Crystal  Method  Remark  Predicted Tauc gap [eV]
amorphous Si16.2Y15.1Al5.5O63.2  ML-r²SCAN with HSE06's shift  a learned potential made the glass; this method failed a lab check  6.3